These calculated values have been blurred a little, so none is exact.

The approximate HSE06 result for the pairing energy for neutral defects (energy released on pairing) of P on Si's site next to P on Si's site in diamond cubic Si (Fd-3m) is 1.02 eV.
Approximate PBE0 predicts the pairing energy for F(O)¹⁺ + Si(Y)²⁺ -> (F(O)-Si(Y))³⁺ (energy released on pairing) for a complex of F on the O site and Si on the Y site in cubic yttrium sesquioxide (Ia3̄, No. 206) to be about 0.07 eV.
For a complex of Si on the La site and a native O interstitial in hexagonal lanthanum sesquioxide (P3̄m1, No. 164) (remark: the host may rearrange around O_i(+2)), we find the approximate HSE06 pairing energy for Fermi level at the host's own trapped hole's level (energy released on pairing) to be -0.14 eV.
At the approximate r2SCAN level, the E_mig within the (0 0 1) plane for vacancy-mediated N diffusion on the O sublattice in wurtzite beryllium monoxide (P6₃mc, No. 186, charge state +1) is about 2.50 eV.
The approximate r2SCAN+rVV10 with HSE06 band edges value of the band offset CBM(film) − CBM(substrate) for the P3̄m1 Ba₃MgNb₂O₉ (0001)/Pmc2₁ ScAlN₂ (100) [wurtzite (11-20)] heterojunction is about -1.32 eV.
Approximate r2SCAN with HSE06 band edges predicts the Schottky barrier height for electrons for the Mo₅Si₃/Ge (111) contact to be 0.8 eV.
Q: What is the approximate r2SCAN+rVV10 interface separation energy for C2/m TiO (201) with a Pnma Ni₃B (001) overlayer? A: 3.4 J/m².
We consider the phosphorene/HfS₂ vdW heterojunction, for which the approximate r2SCAN+rVV10 with HSE06 band edges band offset CBM(top layer) − CBM(bottom layer) is 1.06 eV.
As for the Si–Si₀.₇₅Ge₀.₂₁₈₇₅Sn₀.₀₃₁₂₅ heterointerface on Si(110), the band offset CBM(second layer) − CBM(first layer) with approximate HSE06 + SOC comes out at about -0.2 eV.
Next is a complex of Mg on the In site and W on the In site in bixbyite diindium trioxide (Ia3̄, No. 206), where approximate HSE06 puts the pairing energy for n-type limit, EF = Ec (energy released on pairing) at 1.18 eV.
Within approximate r2SCAN with HSE06 band edges, the Schottky barrier height for electrons for the TiSi/Si (001) contact, with S segregation (remark: this method failed its lab check) comes to 0.41 eV.
The approximate r2SCAN value of the upper-bound migration energy Em parallel to the (0 0 1) plane for Mnᵢ diffusion in ordered crystalline indium gallium zinc oxide (P2/m, No. 10, charge state +3, unpaired electrons: 4) (remark: In r2SCAN a form with the displaced host atom further from the guest, or the host further rearranged, lies up to 0.1 eV below the lowest compact form) is 1.4 eV.
When Te substituting for Ge at the interface between GaAs and the Ge(110) substrate (2D concentration of 1.46×10¹⁴ atoms per cm²) is treated with approximate HSE06, the solute segregation energy ΔE_seg referenced to a bulk-like site in Ge is about -0.4 eV.
Density functional theory with approximate HSE06 puts the pairing energy for neutral defects (energy released on pairing) for a complex of Se on a lattice site and interstitial Ni in elemental silicon (Si) at -0.2 eV.
Here the activation barrier for 3D migration (upper bound) for Inᵢ diffusion in aluminium nitride (AlN) (charge state +3) (remark: r2SCAN's barrier changed by +0.38 eV from the smaller supercell to the larger, so it may not be converged in the cell's size; In r2SCAN a form with the displaced host atom further from the guest, or the host further rearranged, lies up to 0.3 eV below the lowest compact form) is given by approximate r2SCAN as 2.15 eV.
